crystal	space group	theory	ρ$_{0}$ × λ [×10⁻¹⁶ Ω m²]
Rh$_{2}$BaSb$_{2}$	P4/nmm, No. 129	ML-r2SCAN	16.5
CuRhSi2	Pmc21	ML-r2SCAN	19.1
OsNb$_{2}$C$_{2}$	P4/mnc, No. 128	ML-r2SCAN	13.5
Nb$_{3}$Zr$_{3}$Ho$_{6}$Y$_{2}$	Pmmn, No. 59	ML-r2SCAN	27.5
Zn$_{5}$AlNbTaTm	P$\bar{6}$m2, No. 187	ML-r2SCAN	27.3
La$_{4}$P	Pm$\bar{3}$m, No. 221	ML-r2SCAN+rVV10	14.2
PtCoSbO$_{6}$	P$\bar{3}$1c, No. 163	ML-r2SCAN+U	41.7
NbZrSe$_{4}$	P2/m, No. 10	ML-r2SCAN+rVV10	24.2
Zn$_{2}$Hg$_{6}$Ca	Immm, No. 71	ML-r2SCAN	16.9
Be$_{3}$Al$_{3}$Nb$_{2}$Pt$_{4}$	C2/c, No. 15	ML-r2SCAN	21.5
BaSrLa5Ga5Si4	Pmm2	ML-r2SCAN	39.4
Ca6AgZn5	Cmmm	ML-r2SCAN	12.2
CoCaOAs$_{2}$	I$\bar{4}$m2, No. 119	ML-r2SCAN	34.6
TiMnIn$_{2}$O	P4/mmm, No. 123	ML-r2SCAN	20.2
La$_{2}$SiNi$_{2}$B$_{2}$Ru$_{6}$	Cmcm, No. 63	ML-r2SCAN	16.1
BaIrCuGa	R3m	ML-r2SCAN	16.9